Machine-learning estimates, not calculations

With ML-estimated r2SCAN, we obtain for the H interstitial [+1] in BAs (zinc-blende) an activation energy for migration of 0.59 eV. With ML-predicted HSE06, we obtain for Ti migration by the interstitial mechanism in GaSb (F-43m) (zinc-blende, charge +2) a migration barrier of 1.28 eV. Calculations on In on N moving with a neighbouring V_N in TaN (WC-type) with ML-predicted r2SCAN yield a kinetic barrier to long-range diffusion of 5.29 eV. With ML-estimated r2SCAN, we obtain for interstitial C diffusion in CdTe (F-43m) (zinc-blende, charge +4) an energy barrier for diffusion (excluding formation) of 1.12 eV. Calculations on Ag on Ta moving with a neighbouring V_Ta in TaC (rock-salt) with ML-estimated r2SCAN yield a migration barrier of 4.33 eV. With ML-predicted r2SCAN, we obtain for interstitial nickel diffusion in In2O3 (Ia-3) (bixbyite, charge 0) a long-range migration barrier of 1.03 eV. Calculations on O migration by the interstitial mechanism in AlN (P63mc) (wurtzite, charge +2) with ML-predicted r2SCAN yield a kinetic barrier to long-range diffusion of 2.14 eV. With surrogate r2SCAN, we obtain for As migration by the vacancy mechanism in Y3Al5O12 (Ia-3d) (garnet, on O's site, paired with a vacancy of O, charge +1) a rate-limiting migration barrier of 2.41 eV. With surrogate HSE06, we obtain for La substituting C and migrating via a C vacancy carrying total charge -1 in C (Fd-3m) (diamond-cubic) a migration energy of 9.97 eV. Calculations on Co_i in the +1 charge state in Sc2O3 (Ia-3) (bixbyite) with ML-r2SCAN yield an energy barrier for diffusion (excluding formation) of 1.3 eV. With surrogate r2SCAN, we obtain for Ti migration by the interstitial mechanism in ZrO2 (P42/nmc) (tetragonal, charge +4) an activation energy for migration of 2.43 eV. With ML-estimated r2SCAN, we obtain for Cd migration by the interstitial mechanism in Al2O3 (C2/m) (θ-phase, charge +2) a migration barrier of 0.84 eV. Calculations on Pd on interstitial sites in the +1 charge state in LiTaO3 (rhombohedral) with ML-r2SCAN yield a long-range migration barrier of 0.91 eV. With ML-estimated r2SCAN, we obtain for Sb on the Al site paired with a Al vacancy in Al (fcc) an activation energy for migration of 0.92 eV. With estimated r2SCAN, we obtain for mobile interstitial In with charge +3 in Si (diamond-cubic) an energy barrier for diffusion (excluding formation) of 1.26 eV. Calculations on As migration by the vacancy mechanism in MgO (Fm-3m) (rock-salt, on Mg's site, paired with a vacancy of Mg, charge -1) with ML-r2SCAN yield an energy barrier for diffusion (excluding formation) of 2.57 eV. With ML-estimated r2SCAN, we obtain for Te(i) in the +2 charge state in GaAs (F-43m) (zinc-blende) a migration barrier of 1.19 eV. With estimated HSE06, we obtain for S(F) diffusing via V(F) in the +2 charge state in YF3 (Pnma) (orthorhombic) a migration barrier of 1.28 eV. With ML-predicted r2SCAN, we obtain for interstitially diffusing As [+1] in SiC (4H) a rate-limiting migration barrier of 2.35 eV. With ML-predicted r2SCAN, we obtain for Re migration by the vacancy mechanism in TiSi2 (Fddd) (C54, on Ti's site, paired with a vacancy of Ti) a hopping barrier for long-range diffusion of 4.75 eV. With ML-estimated r2SCAN, we obtain for Te on interstitial sites, q = +2 in polar orthorhombic HfO2 a migration barrier of 1.59 eV. Calculations on interstitial Zr atoms carrying total charge +1 in YOF (R-3m) (rhombohedral) with ML-estimated HSE06 yield a migration energy of 1.84 eV. Calculations on Ni migration by the vacancy mechanism in ZnSe (F-43m) (zinc-blende, on Zn's site, paired with a vacancy of Zn, charge -2) with ML-predicted r2SCAN yield a diffusion barrier of 1.34 eV. Calculations on interstitial As atoms carrying total charge +1 in rhombohedral LaAlO3 with surrogate r2SCAN yield a migration energy of 1.31 eV. Calculations on Lu_int with charge +3 in SnO (tetragonal) with estimated HSE06 yield a migration barrier of 1.02 eV. With ML-estimated r2SCAN, we obtain for migration of interstitial arsenic in ZnTe (F-43m) (zinc-blende, charge -1) a migration barrier of 0.58 eV. Calculations on interstitial Si in the +4 charge state in InGaAs2 (P-4m2) (ordered zinc-blende) with ML-HSE06 yield a kinetic barrier to long-range diffusion of 1.47 eV. With surrogate HSE06, we obtain for mobile interstitial Co with charge 0 in InGaZnO4 (ordered crystalline) an energy barrier for diffusion (excluding formation) of 0.35 eV. Calculations on vacancy-mediated K diffusion in Ru (P63/mmc) (hcp, on Ru's site, paired with a vacancy of Ru) with ML-estimated r2SCAN yield a migration barrier of 2.6 eV. With ML-estimated r2SCAN, we obtain for migration of interstitial Mn in TiO2 (P42/mnm) (rutile, charge +2) an activation energy for migration of 0.93 eV. With estimated HSE06, we obtain for the interstitial Pd atom with charge 0 in La2O3 (hexagonal) a rate-limiting migration barrier of 0.69 eV. Calculations on the P interstitial, q = +3 in GeO2 (P3121) (α-quartz) with surrogate r2SCAN yield an activation energy for migration of 1.43 eV.